# Approximate values from a learned model (not calculations)

Task: estimate the ML-r2SCAN+rVV10 result for rhombohedral Ge2CuO2Cl (R-3m).
Answer: mean electron mass 0.66 electron masses

Q: What does ML-r2SCAN+rVV10 with HSE06 band edges give for P63/mmc V2AlC(0001) on P213 RuSi(100) (remark: this method failed a lab check)?
A: The electron barrier is 0.42 eV.

Task: estimate the ML-r2SCAN with HSE06 band edges result for Mg replacing P in orthorhombic ZnSnP14 (Pnma) (at the defect's most favorable μ limit) (remark: further charges may be stable).
Answer: formation energy with Fermi level in mid gap 1.91 eV

Q: What does ML-r2SCAN+rVV10 give for the tetragonal LaI2Cl (231) surface (I4/m)?
A: The surface energy is 0.20 J/m².

Task: estimate the ML-PBEsol result for TaCrNiB2 (Imm2).
Answer: resistivity at 300 K 32.4 μΩ cm

Q: What does ML-r2SCAN+rVV10 with HSE06 band edges give for SnO monolayer in contact with Rh(111) (remark: this method failed a lab check)?
A: The electron barrier is 1.81 eV.

Q: What does ML-r²SCAN give for a neutral Ca monovacancy in orthorhombic Ca2Mg4Zr3Zn3S15 (Cmc21) (Ca-rich growth conditions)?
A: The defect formation energy is 6.69 eV.

Task: estimate the ML-HSE06 result for trigonal KY2PS2 (P-3m1).
Answer: predicted band gap 1.46 eV

Q: What does ML-B3LYP give for monoclinic Al4Si3O12 (C2/c) (remark: without LO-TO splitting)?
A: The top optical phonon is 1124 cm⁻¹.

Task: estimate the ML-r2SCAN+rVV10 result for cubic RbGeI3(110) deposited on hexagonal InN(0001)A (remark: this method failed a lab check).
Answer: work of separation 1.20 J/m²

Q: What does ML-r2SCAN+rVV10 give for monoclinic Rb4Tb3Y9Te14N4 (Cc) (remark: 4f levels left out)?
A: The predicted band gap is 1.20 eV.

Q: What does ML-r²SCAN give for monoclinic TiAl3Co2Re3Si2C (P2/m)?
A: The shear modulus is 132 GPa.

Task: estimate the ML-r²SCAN result for amorphous In–Si–Te–Se (18 at.% In, 20 at.% Si, 34 at.% Te and 28 at.% Se) (remark: a learned potential made the glass).
Answer: static dielectric constant 12.7

Q: What does ML-r2SCAN+rVV10 give for triclinic C20H20Cl2NiN4O10 (P-1)?
A: The hole mass is 12.6 m_e.

Q: What does ML-r²SCAN give for orthorhombic Sn4Se6S3 (Cmme)?
A: The energy of formation is -0.36 eV per atom.

Q: What does ML-r²SCAN give for AgAsOF4 (P21/c)?
A: The hole mass is 10.4 m_e.